Sr(O2)2 (space group P-1) | ML-PBE0 | high-frequency dielectric constant: 2.55
rhombohedral BaAgAuGeS4 (space group R-3) | ML-DD-r2SCANH with spin-orbit coupling | estimated E_gap: 2.31 eV
crystalline TaTiN2/a-SiO2 gate stack | ML-r2SCAN (remark: a learned potential made the glass; this method failed a lab check) | effective work function (EWF): 4.79 eV
(10-12) hexagonal SrGa2 surface (space group P6/mmm) | ML-r2SCAN | electron work function: 3.09 eV
monolayer Sb2Te3 on Sc(10-10) | ML-r2SCAN+rVV10 | unrelaxed work of separation W_sep: 5.07 J m-2
rhombohedral Cu5Sn5Ge3P15C2 (space group R3m) | ML-r2SCAN | direction-averaged coefficient of linear thermal expansion (CLTE) at 300 K: 7.4 ×10⁻⁶ K⁻¹
Sb(01-12)/WSe2 monolayer junction | ML-r2SCAN+rVV10 with HSE06 band edges (remark: this method failed a lab check) | n-type Schottky barrier height: 0.75 eV
Ca4Y3CrCu4Te8Se4 (space group P21), Cu migration by the vacancy mechanism, charge: 1, path: the easiest | ML-r2SCAN on a learned potential's paths | diffusion barrier: 0.66 eV
orthorhombic Zr9Ga3Rh8 (space group Pmna) | ML-r2SCAN | bulk modulus K: 159 GPa
amorphous Si54Fe46 oxynitride with 50% N | ML-r2SCAN+rVV10 (remark: a learned potential made the glass) | Young's modulus: 134 GPa
tetragonal ordered MgSn0.5Si0.5P2 (space group I-4), Sn_i, in the growth that favours it most | ML-r2SCAN+rVV10 with HSE06 band edges (remark: further charges may be stable) | ΔHf (EF = E_VBM + Eg/2): 3.25 eV
(130) orthorhombic CsCuNpS3 surface (space group Cmcm) | ML-r2SCAN+rVV10 | E_vac − E_VBM: 3.95 eV
FePbO2 (space group P21/c), (001) surface | ML-r2SCAN | surface energy γ: 0.33 J m-2
(001) orthorhombic Zr6Fe2Ir surface (space group Cmce) | ML-r2SCAN | surface energy γ: 1.82 J m-2
orthorhombic Mg2ZnTe2S (space group Cmc21) | ML-r2SCAN | total (electronic + ionic) dielectric constant: 8.1
film of BaWO4(001) on Cu2ZnSiTe4(110) | ML-r2SCAN+rVV10 (remark: this method failed a lab check) | work per unit area to separate the interface into two free surfaces: 0.41 J m-2
MnTiTe2 (space group P4/mmm), (112) surface | ML-r2SCAN+rVV10 | surface energy γ: 0.58 J m-2
triclinic InSbSiSe5 (space group P-1), Zn_Sb, in the growth that favours it most | ML-r2SCAN+rVV10 with HSE06 band edges (remark: further charges may be stable) | ΔHf (EF = E_VBM + Eg/2): 0.60 eV
Ba0.5Pb0.5HfO3/BaZrO3 heterostructure, (001) orientation, at the in-plane lattice constant of Sr0.5Pb0.5ZrO3 | an ML model of a dielectric-dependent hybrid with spin–orbit coupling (remark: this method failed a lab check) | valence band lineup (Ba0.5Pb0.5HfO3 measured from BaZrO3): 0.72 eV
BaSb2O6(10-12)/Cs2S(100) stack | ML-r2SCAN+rVV10 with HSE06 band edges | valence band lineup (BaSb2O6 measured from Cs2S): -3.35 eV
trigonal CoRh2 (space group P-3m1), Vac_Rh (q = 0), Rh-rich | ML-r2SCAN | defect formation enthalpy ΔHf: 1.72 eV
tetragonal S2O5F2 (space group P-421c), S–O antisite pair, charge: 0 | ML-r2SCAN | E_f (close antisite pair): 2.81 eV
orthorhombic YInCo2P4S16 (space group P222) | ML-r2SCAN+rVV10 | ΔHf: -0.55 eV/atom
(0001) trigonal RuZr2Cl6 surface (space group P-3m1) | ML-r2SCAN+U+rVV10 | E_vac − E_VBM: 5.02 eV
monoclinic Hf2Ti3TaN6 (space group C2/m) | ML-r2SCAN | estimated E_gap: 0.00 eV
BaLi2S2 (space group I4/mmm) | ML-r2SCAN | ΔHf: -1.86 eV/atom
amorphous Ge84Si16 oxynitride with 45% N | ML-r2SCAN+rVV10 (remark: a learned potential made the glass) | formation energy per atom: -1.17 eV/atom
β-(Al0.375Ga0.625)2O3/β-Al0.75In0.5Ga0.75O3 heterostructure, (010) orientation, at the in-plane lattice constant of β-Al0.5Ga1.5O3 | an ML model of a dielectric-dependent hybrid with spin–orbit coupling (remark: this method failed a lab check) | valence band lineup (β-Al0.75Ga1.25O3 measured from β-Al0.75In0.5Ga0.75O3): -0.07 eV
U2Ta6O19 (space group Cm) | ML-r2SCAN | ΔHf: -3.22 eV/atom
orthorhombic YTi2Si2Ge2Ir2 (space group Fmm2) | ML-r2SCAN, quasi-harmonic to first order | direction-averaged linear expansion coefficient αL(300 K) computed with the r2SCAN functional: 8.4 ×10⁻⁶ K⁻¹
Bi-II, single copper impurity atom | ML-r2SCAN+rVV10 | solution energy E_sol (elemental solute reference): 1.14 eV
film of Ca3BiN(100) on ZrTe5(010) | ML-r2SCAN+rVV10 (remark: this method failed a lab check) | work per unit area to separate the interface into two free surfaces: 0.78 J m-2